Rough figures, taken from calculations and perturbed at random

According to approximate HSE06, the nearest-neighbour configuration of an interstitial Cu atom and Mg occupying one Al site in α-Al2O3 (remark: the host may rearrange around Mg_Al–Cu_i(-2); Mg_Al–Cu_i can rearrange into a lower defect) has a distance of the 0/-2 level below the conduction band of 0.61 eV. According to approximate HSE06, the Y_Hf substitutional defect next to one Mg atom in place of a host Hf atom in Hf0.5Zr0.5O2 in hafnia's polar orthorhombic form, with Hf and Zr in alternate (001) planes (remark: Mg_Hf–Y_Hf can rearrange into a lower defect) has a distance of the 0/-1 level below the conduction band of 4.81 eV. At the approximate HSE06 level, the Sc vacancy next to Mg on the Sc sublattice in bixbyite Sc2O3 (remark: Mg_Sc–v_Sc(+2) can rearrange into a lower defect; the host may rearrange around Mg_Sc–v_Sc(+2); Mg_Sc–v_Sc(+1) can rearrange into a lower defect; the host may rearrange around Mg_Sc–v_Sc(+1)) shows a ε(+2/+1) measured down from the conduction band edge of 5.12 eV. According to approximate HSE06, a complex of H at an interstitial site and N at an interstitial site at nearest-neighbour separation in baddeleyite-type HfO2 (remark: H_i–N_i can rearrange into a lower defect) has a depth of the +2/0 level below the CBM of 4.03 eV.